formula, symmetry, system, functional, remark, result
La3Ni4Sn2, Cmmm, -, ML-DFT-r2SCAN, -, intrinsic resistivity at 300 K 97 uOhm cm
a-Ti0.8Sm0.2O1.9 on Si3Ge, -, -, ML-r2SCAN with hybrid band edges, a learned potential made the glass; this method failed a lab check; 4f levels left out, conduction band lineup (Ti0.8Sm0.2O1.9 measured from Si3Ge) 0.55 eV
PrSr2SbO6, Cm, -, ML-DFT-r2SCAN, -, mh* 3.7 m0
LaAl0.25Ga0.75O3/AgNbO3 heterojunction (substrate: BiAlO3(001)), -, -, an ML model of a dielectric-dependent hybrid with spin–orbit coupling, this method failed a lab check, conduction band lineup (AgNbO3 measured from LaAl0.25Ga0.75O3) -2.65 eV
chalcopyrite CdSiP2, -, "P_Si, at the chemical potential limit most favorable to the defect", ML-r2SCAN with HSE06 band edges, further charges may be stable, midgap formation energy 0.70 eV
GdB6/CdS(0001), -, -, ML-r2SCAN with HSE06 band edges, this method failed a lab check; 4f levels left out, barrier height ΦBn -0.27 eV
amorphous Ge28B28Fe26Sb18 oxide, -, -, ML-r2SCAN+rVV10, a learned potential made the glass, Young's modulus E 56 GPa
Ir(001) on Ti-terminated 211 MAX-type Ti2AlC(0001), -, -, ML-r2SCAN+rVV10, this method failed a lab check, interface separation energy 6.59 J/m2
melt-quenched amorphous B/Zr-doped Al2O3 (8 cation % B and 7 cation % Zr), -, -, ML-r2SCAN with HSE06's shift, a learned potential made the glass; this method failed a lab check, predicted E_Tauc 5.70 eV
a-Al0.9In0.1O1.5 on 4H-SiC, -, -, ML-r2SCAN with hybrid band edges, a learned potential made the glass; this method failed a lab check, conduction band lineup (Al0.9In0.1O1.5 measured from 4H-SiC) 0.00 eV
sodium strontium scandium antimonide (NaSrSc2Sb2), P-3m1, -, ML-DFT-r2SCAN, -, intrinsic resistivity at 300 K 69 uOhm cm
radium protactinium oxide (RaPa4O10), P3m1, "neutral V_O, O-rich regime", ML-DFT-r2SCAN, -, defect formation energy 6.07 eV
Si2CO6, I41/a, (001) facet, ML-r2SCAN+rVV10, -, ionization potential (IP) 8.04 eV
F-43m ZnS(100) deposited on P41212 TeO2(110), -, -, ML-r2SCAN+rVV10, this method failed a lab check, work of separation per unit area 0.87 J/m2
strontium bismuth oxide (SrBi2O4), Pnma, -, ML-DFT-HSE06, -, ε(0) 25.1
"melt-quenched amorphous antimony-selenium-sulfur (24 at.% Sb, 67 at.% Se and 9 at.% S)", -, -, ML-r2SCAN+rVV10, a learned potential made the glass, Young's modulus E 17.2 GPa